Rough figures, taken from calculations and perturbed at random

formula  space group  case  theory  remark  result
cubic boron nitride  -  substitutional C on the B site paired with substitutional C on the N site  approximate hybrid DFT (HSE06)  -  association energy (energy cost of separating the pair) for neutral pair from neutral constituents 5.93 eV
cubic diamond (carbon)  -  divacancy (V2)  approximate hybrid DFT (HSE06)  -  association energy (energy cost of separating the pair) for V<sub>C</sub><sup>1+</sup> + V<sub>C</sub><sup>1+</sup> ⇌ (V<sub>C</sub>–V<sub>C</sub>)<sup>2+</sup> 3.22 eV
In<sub>2</sub>O<sub>3</sub> (diindium trioxide)  #206  Mn hopping between interstitial positions, bixbyite, +3 charge state, unpaired electrons: 4  approximate hybrid DFT (HSE06)  r2SCAN's barrier changed by +0.40 eV from the smaller supercell to the larger, so it may not be converged in the cell's size  migration barrier for 3D diffusion 0.65 eV
monoclinic HfO2  P21/c  Ba on Hf's site next to W on Hf's site  approximate hybrid DFT (HSE06)  the host may rearrange around Ba_Hf–W_Hf(+2); the host may rearrange around Ba_Hf(0)  association energy (energy cost of separating the pair) for Ba<sub>Hf</sub><sup>0</sup> + W<sub>Hf</sub><sup>2+</sup> ⇌ (Ba<sub>Hf</sub>–W<sub>Hf</sub>)<sup>2+</sup> -0.12 eV
hafnon (hafnium(IV) silicate)  -  substitutional Al on the Si site paired with an O vacancy  approximate hybrid DFT (HSE06)  -  (1-/2-) double acceptor level above the valence band 6.82 eV
InGaZnO<sub>4</sub> (indium gallium zinc oxide)  #10  substitutional Al on the Ga site paired with a Zn vacancy, alloy with ordered site occupancy  approximate hybrid DFT (HSE06)  the host may rearrange around Al_Ga–v_Zn(+1); a lower state of Al_Ga–v_Zn(+1) may be missing; Al_Ga–v_Zn can rearrange into a lower defect; the host may rearrange around v_Zn(+1); a lower state of v_Zn(+1) may be missing  association energy (energy cost of separating the pair) for Al<sub>Ga</sub><sup>0</sup> + V<sub>Zn</sub><sup>1+</sup> ⇌ (Al<sub>Ga</sub>–V<sub>Zn</sub>)<sup>1+</sup> 0.02 eV
AlAs (aluminium arsenide)  -  Pd hopping between interstitial positions, neutral  approximate DFT (r2SCAN)  The lowest form's or the saddle's largest moves, in the smaller cell and then in HSE06, add up to over 0.8 Å, so HSE06's value is less sure  migration barrier for 3D diffusion 0.19 eV
ZrSiO<sub>4</sub> (zirconium(IV) silicate)  #141  Sb hopping between interstitial positions, zircon-type, +3 charge state  approximate hybrid DFT (HSE06)  -  migration barrier height along [0 0 1] 2 eV
GaSb (gallium(III) antimonide)  -  Ga on the Sb site paired with Ga on the Sb site  approximate hybrid DFT (HSE06)  Ga_Sb(-1) may not be converged  association energy (energy cost of separating the pair) for Ga<sub>Sb</sub><sup>2-</sup> + Ga<sub>Sb</sub><sup>1-</sup> ⇌ (Ga<sub>Sb</sub>–Ga<sub>Sb</sub>)<sup>3-</sup> -0.35 eV
GaAs  F-43m  Sc migration by the vacancy mechanism, zinc-blende, on Ga's site, paired with a vacancy of Ga, charge -3  approximate hybrid DFT (HSE06)  -  migration barrier for 3D diffusion 2.23 eV
4H-carborundum  -  substitutional Ga on the Si site paired with substitutional O on the C site  approximate hybrid DFT (HSE06)  -  association energy (energy cost of separating the pair) for Ga<sub>Si</sub><sup>1-</sup> + O<sub>C</sub><sup>2+</sup> ⇌ (Ga<sub>Si</sub>–O<sub>C</sub>)<sup>1+</sup> 1.97 eV
monoclinic zirconium(IV) oxide  #14  substitutional F on the O site paired with the H interstitial  approximate hybrid DFT (HSE06)  -  association energy (energy cost of separating the pair) for F<sub>O</sub><sup>1+</sup> + H<sub>i</sub><sup>1+</sup> ⇌ (F<sub>O</sub>–H<sub>i</sub>)<sup>2+</sup> -0.28 eV
InP  F-43m  Cr migration by the interstitial mechanism, zinc-blende, charge +1, unpaired electrons: 5  approximate hybrid DFT (HSE06)  -  migration barrier for 3D diffusion 0.75 eV
Si (elemental silicon)  -  Ga on a lattice site paired with Zn on a lattice site  approximate hybrid DFT (HSE06)  -  (0/1-) acceptor level above the valence band 0.15 eV
Al<sub>2</sub>O<sub>3</sub> (aluminum(III) oxide)  #167  K hopping between interstitial positions, corundum, +1 charge state  approximate hybrid DFT (HSE06)  -  migration barrier in the (0 0 1) plane 3.11 eV
alpha-quartz silicon(IV) oxide  -  substitutional C on the O site paired with substitutional Hf on the Si site  approximate hybrid DFT (HSE06)  C_O–Hf_Si(-1) has rearranged away from the named sites; C_O–Hf_Si(-2) has rearranged away from the named sites  (1-/2-) double acceptor level below the conduction band 2.73 eV